# Neural-network predictions for possibly hypothetical materials (not first-principles results)

amorphous Ge53Te47 was studied in ML-r2SCAN (remark: a learned potential made the glass), where its static dielectric constant equals 31.4.

Within ML-r2SCAN+rVV10 with HSE06 band edges, P4/mmm NbRu(110) on Pnma GeS(100), fit 2 (remark: this method failed a lab check) is found to have a Schottky barrier Φn of 0.65 eV.

A (2 0 1) slab of TmMo2SbO9 (space group P21/c, no. 14) (from the bulk band edges) was studied in ML-r2SCAN (remark: 4f levels left out), where its IP equals 7.60 eV.

Ag(001) on Si-ended Ti3SiC2(0001) (312 MAX structure) was studied in ML-r2SCAN+rVV10 (remark: this method failed a lab check), where its work of separation equals 2.30 J/m².

Within ML-r2SCAN with hybrid band edges, amorphous Si1O0.8N0.8 on GaN (remark: a learned potential made the glass; this method failed a lab check) is found to have a ΔEc (Si1O0.8N0.8 relative to GaN) of 3.03 eV.

a β-Al1.25In0.5Ga0.25O3/β-(AlxGa1−x)2O3 (x = 0.375) heterostructure, coherently strained to (−201)-oriented β-AlIn0.25Ga0.75O3 was studied in an ML model of a dielectric-dependent hybrid with spin–orbit coupling (remark: this method failed a lab check), where its barrier height for holes going from β-Al1.25In0.5Ga0.25O3 to β-Al0.75Ga1.25O3 equals 0.24 eV.

Mg2Zn3Ga4Cu14 intermetallic (space group P4/mbm, no. 127) was studied in ML-r2SCAN, where its estimated energy gap equals 0.00 eV.

Within ML-r2SCAN, Ag2PdF5 (silver palladium fluoride) (space group Immm, no. 71) is found to have a bulk modulus B of 64 GPa.

InRhBi2 (space group I4/mmm) was studied in ML-r2SCAN+rVV10, where its Drude plasma energy ħΩ_p equals 4.45 eV.

Na2PtC2 (sodium platinum carbide) (space group P-3m1, no. 164) was studied in ML-r2SCAN, quasi-harmonic to first order, where its average linear CTE at room temperature (r2SCAN) equals 18.2 10⁻⁶/K.

LaCr6S8 (space group R-3) was studied in ML-r2SCAN, where its shear modulus G equals 40.3 GPa.

Within ML-r2SCAN+D4, samarium ditelluride (space group P6/mmm, no. 191) is found to have a shear modulus G of 21.9 GPa.